Neural-network predictions for possibly hypothetical materials

ML-HSE06 gives orthorhombic ordered K<sub>0.5</sub>Li<sub>0.5</sub>Br<sub>2</sub>Cl<sub>11</sub> [#28] a predicted band gap of 3.29 eV.

ML-HSE06 predicts that monoclinic ordered FrCs<sub>0.5</sub>K<sub>7.5</sub>F<sub>9</sub> [#7] has a predicted band gap of 7.26 eV.

ML-HSE06 gives monoclinic Tl<sub>3</sub>Be<sub>2</sub>NpSe<sub>6</sub> [#12] a predicted band gap of 0.77 eV.

ML-HSE06 gives monoclinic ZnGe<sub>9</sub> [#4] a predicted band gap of 0.65 eV.

an ML model of an optimally tuned hybrid with spin-orbit coupling gives tetragonal ZnO<sub>2</sub> [#139] a predicted band gap of 4.93 eV.

ML-HSE06 predicts that rhombohedral Cs<sub>8</sub>W<sub>3</sub>Te<sub>7</sub> [#148] has a predicted band gap of 1.29 eV.

ML-HSEsol gives monoclinic MgZn<sub>5</sub>Si<sub>6</sub>P<sub>12</sub> [#7] a predicted band gap of 2.12 eV.

ML-HSEsol predicts that trigonal ordered CuSi<sub>3</sub>Se<sub>1.5</sub>S<sub>4.5</sub> [#162] has a predicted band gap of 2.56 eV.

ML-HSE06 gives CaBa(O2)2 [C2] a predicted band gap of 4.75 eV.

ML-HSE06 gives rhombohedral K<sub>2</sub>ZnSbO<sub>6</sub> [#146] a predicted band gap of 2.00 eV.

ML-HSE06 predicts that triclinic Au<sub>3</sub>GaO<sub>4</sub> [#2] has a predicted band gap of 0.47 eV.

ML-HSE06 gives triclinic C<sub>12</sub>H<sub>13</sub>IO<sub>4</sub> [#2] a predicted band gap of 3.93 eV.

ML-HSEsol gives AlCr3In4Cu8Te16 [I-4] a predicted band gap of 0.00 eV.

ML-HSE06 gives orthorhombic SrNdPS<sub>4</sub> [#62] (remark: 4f levels left out) a predicted band gap of 2.24 eV.

ML-HSE06 gives orthorhombic BaAl<sub>4</sub>S<sub>7</sub> [#31] a predicted band gap of 4.25 eV.

ML-HSE06 gives monoclinic K<sub>2</sub>Mn<sub>2</sub>NpS<sub>4</sub> [#12] a predicted band gap of 2.04 eV.